Estimates for ideal, clean interfaces

- orthorhombic CaSO4(100)/cubic Mg2Ge(110) stack: ML-predicted r2SCAN+rVV10 work of separation 0.73 J/m²